CaMgGe2As4 (I-4, No. 82) / ML-r2SCAN / electronic part of the relative permittivity at the r²SCAN level: 10.4
CdSiP2 (Pca21, No. 29) / ML-r2SCAN / optical permittivity ε_opt: 9.5
Sr2B2O5 (P-1, No. 2) / ML-r²SCANh / optical permittivity ε_opt: 2.61
Mo2WTa2O14 (R-3m, No. 166) / ML-r2SCAN / electronic part of the relative permittivity at the r²SCAN level: 4.32
Sb3S7N5 (Cm) / ML-r2SCAN / electronic part of the relative permittivity at the r²SCAN level: 5.87
ScIn3Bi8Cl4O16 (Cm) / ML-r2SCAN / electronic part of the relative permittivity at the r²SCAN level: 5.23
Ga2TmO4 (P4/nnc, No. 126) / ML-r2SCAN / optical permittivity ε_opt: 4.19
BaSbAsO6 (P312, No. 149) / ML-r2SCAN / electronic part of the relative permittivity at the r²SCAN level: 3.26
PuCaNa2O4 (P2/m, No. 10) / ML-r2SCAN / optical permittivity ε_opt: 3.67
SnPdK2Se4 (I4/mcm, No. 140) / ML-r²SCAN+rVV10 and HSE06 / optical permittivity ε_opt: 5.71
Sn3BiF9 (P21, No. 4) / ML-r²SCAN and r²SCAN+rVV10 / optical permittivity ε_opt: 3.20
BiRb2Si4As7 (Cm, No. 8) / ML-r2SCAN / electronic part of the relative permittivity at the r²SCAN level: 8.5
ordered CdI2.5Cl0.5 (P21/m, No. 11) / ML-r²SCANh / optical permittivity ε_opt: 4.44
TiCrLiO4 (P4322, No. 95) / ML-HSE06 / optical permittivity ε_opt: 4.34
CuZrAs2O8 (I-4m2, No. 119) / ML-r2SCAN / optical permittivity ε_opt: 4.29
PaCu2RbS4 (C2/m, No. 12) / ML-r2SCAN / electronic part of the relative permittivity at the r²SCAN level: 6.53
MnCaB2O5 (P21/c, No. 14) / ML-HSE06 / optical permittivity ε_opt: 2.96
ordered Ta0.5Nb0.5Cl5 (C2/m, No. 12) / ML-r²SCAN and r²SCAN+rVV10 / optical permittivity ε_opt: 3.71
VCd2N3 (P-31m, No. 162) / ML-HSE06 / optical permittivity ε_opt: 8.6
HfCsClO6 (P312, No. 149) / ML-HSE06 / optical permittivity ε_opt: 2.56
KNaWMo2O10 (P212121) / ML-HSE06 / optical permittivity ε_opt: 3.31
Sr6Zn2HgTe4S5 (Imm2) / ML-r2SCAN / electronic part of the relative permittivity at the r²SCAN level: 6.11
Sn3BSF13 (Pnma, No. 62) / ML-HSE06 / optical permittivity ε_opt: 2.35
La3Sn6N11 (P3m1) / ML-HSE06 / optical permittivity ε_opt: 6.81
Ba2SiSe2O2 (P21/m, No. 11) / ML-r2SCAN / electronic part of the relative permittivity at the r²SCAN level: 4.14
CsHoO2 (R-3m) / ML-HSE06 / optical permittivity ε_opt: 3.64
C3H9Cl3GaOP (Cc, No. 9) / ML-HSE06 / optical permittivity ε_opt: 2.43
Li2Cu3Cl8 (C2/m) / ML-HSE06 / optical permittivity ε_opt: 3.35
NiCe2As7O21 (P4122, No. 91) / ML-r2SCAN / optical permittivity ε_opt: 4.05
ZnY2O4 (Fd-3m, No. 227) / ML-r²SCANh / optical permittivity ε_opt: 3.71
Zn2Mg4Se3O3 (Cm, No. 8) / ML-r2SCAN / optical permittivity ε_opt: 4.37
Cu3Fe2V2O12 (Pmmm, No. 47) / ML-HSE06 / optical permittivity ε_opt: 8.3